Estimates for ideal, clean interfaces

Q: What does surrogate r2SCAN+rVV10 give for R-3m PtTe(0001) on P-1 Fe3Al2Si3(001) (remark: this method failed a lab check: work of separation)?
A: The ideal work of separation (W_sep) is 1.3 J/m^2.

Q: What does surrogate r2SCAN+rVV10 give for β-Co(100) covered by Sb(01-15)?
A: The ideal work of separation (W_sep) is 2.47 J/m^2.

Q: What does surrogate r2SCAN+rVV10 give for MgCl2(0001) covered by YI3(0001)?
A: The ideal work of separation (W_sep) is 0.17 J/m^2.

Task: estimate the surrogate r2SCAN+rVV10 result for P42/mnm FeGa3(111) on Pnma PbCl2(001).
Answer: ideal work of separation (W_sep) 0.74 J/m^2

Task: estimate the surrogate r2SCAN+rVV10 result for Mg2Sn(110) covered by Pd2Ge(10-10) (remark: this method failed a lab check: work of separation).
Answer: ideal work of separation (W_sep) 2.1 J/m^2

Q: What does surrogate r2SCAN+rVV10 give for AuI(001) covered by AuSn4(010) (remark: this method failed a lab check: work of separation)?
A: The ideal work of separation (W_sep) is 0.23 J/m^2.

Task: estimate the surrogate r2SCAN+rVV10 result for Cu(110) covered by FeAl6(111).
Answer: ideal work of separation (W_sep) 3.19 J/m^2

Task: estimate the surrogate r2SCAN+rVV10 result for Zn(0001) on α-MoB-structured WB(110) (remark: this method has passed no lab check, and failed one on pairs that react).
Answer: separation work 2.14 J/m^2

Task: estimate the surrogate r2SCAN+rVV10 result for NaRhO2(0001) covered by cubic NbN(100) (remark: this method failed a lab check: work of separation).
Answer: ideal work of separation (W_sep) 0.47 J/m^2

Task: estimate the surrogate r2SCAN+rVV10 result for monoclinic Ga2O3(100) covered by LaScO3(001).
Answer: ideal work of separation (W_sep) 1.06 J/m^2

Task: estimate the surrogate r2SCAN+rVV10 result for LuIr2(100) covered by MgPd(110).
Answer: ideal work of separation (W_sep) 3.13 J/m^2

Q: What does surrogate r2SCAN+rVV10 give for P63/mmc Mg(0001) on Fm-3m KF(100) (remark: this method failed a lab check: work of separation)?
A: The ideal work of separation (W_sep) is 0.28 J/m^2.

Task: estimate the surrogate r2SCAN+rVV10 result for Ti3InN(100) covered by Na(100).
Answer: ideal work of separation (W_sep) 0.86 J/m^2

Q: What does surrogate r2SCAN+rVV10 give for Mo(110) on TiSi2(010) (C49 structure) (remark: this method has passed no lab check, and failed one on pairs that react)?
A: The separation work is 4.37 J/m^2.

Task: estimate the surrogate r2SCAN+rVV10 result for BaMg2P2(0001) covered by SmSI(0001).
Answer: ideal work of separation (W_sep) 0.42 J/m^2

Task: estimate the surrogate r2SCAN+rVV10 result for NaAlF4(010) covered by Gd2Sn2O7(110).
Answer: ideal work of separation (W_sep) 0.79 J/m^2

Q: What does surrogate r2SCAN+rVV10 give for Fm-3m TiC(100) on Im-3m Mo(110)?
A: The ideal work of separation (W_sep) is 4.27 J/m^2.

Task: estimate the surrogate r2SCAN+rVV10 result for SrHCl(001) covered by As2Te3(100).
Answer: ideal work of separation (W_sep) 0.16 J/m^2

Q: What does surrogate r2SCAN+rVV10 give for LaCd(110) covered by Nb3S4(10-10)?
A: The ideal work of separation (W_sep) is 1.84 J/m^2.

Task: estimate the surrogate r2SCAN+rVV10 result for OsAl2(110) covered by PdSb2(111) (remark: this method failed a lab check: work of separation).
Answer: ideal work of separation (W_sep) 2.66 J/m^2

Task: estimate the surrogate r2SCAN+rVV10 result for Rh(100) covered by Nb4N5(001).
Answer: ideal work of separation (W_sep) 3.44 J/m^2

Q: What does surrogate r2SCAN+rVV10 give for Bi2Al4O9(010) covered by ZnF2(100)?
A: The ideal work of separation (W_sep) is 0.44 J/m^2.

Q: What does surrogate r2SCAN+rVV10 give for Ge2Sb2Te5(0001) covered by hexagonal CdS(0001)B?
A: The ideal work of separation (W_sep) is 0.34 J/m^2.

Task: estimate the surrogate r2SCAN+rVV10 result for K2Pt(111) covered by Hf2Ge(112) (remark: this method failed a lab check: work of separation).
Answer: ideal work of separation (W_sep) 1.85 J/m^2

Q: What does surrogate r2SCAN+rVV10 give for BaS3(100) covered by YGe3(001) (remark: this method failed a lab check: work of separation)?
A: The ideal work of separation (W_sep) is 1.25 J/m^2.

Task: estimate the surrogate r2SCAN+rVV10 result for P63/mmc Sr(10-10) on Pnnm Pd2B(110).
Answer: ideal work of separation (W_sep) 2.47 J/m^2

Q: What does surrogate r2SCAN+rVV10 give for Ni(111) on zircon-structured HfSiO4(101) (remark: this method failed a lab check: a work of adhesion's change between two substrates)?
A: The separation work is 1.46 J/m^2.

Task: estimate the surrogate r2SCAN+rVV10 result for CuPd(110) on BaO-ended BaTiO3(001) (cubic perovskite structure) (remark: this method failed a lab check: a work of adhesion's change between two substrates).
Answer: separation work 0.85 J/m^2

Task: estimate the surrogate r2SCAN+rVV10 result for Fd-3m YNi2(111) on Pm-3m YbHg(100).
Answer: ideal work of separation (W_sep) 2.55 J/m^2

Task: estimate the surrogate r2SCAN+rVV10 result for P-3m1 Ba5Ta4O15(0001) on P63/mmc WSe2(0001).
Answer: ideal work of separation (W_sep) 0.38 J/m^2

Task: estimate the surrogate r2SCAN+rVV10 result for Sr4As2O(001) covered by hexagonal CdS(11-20).
Answer: ideal work of separation (W_sep) 1.17 J/m^2

Task: estimate the surrogate r2SCAN+rVV10 result for InGaN2(100) [wurtzite (11-20)] covered by Ti2N(210) (remark: this method failed a lab check: work of separation).
Answer: ideal work of separation (W_sep) 3.4 J/m^2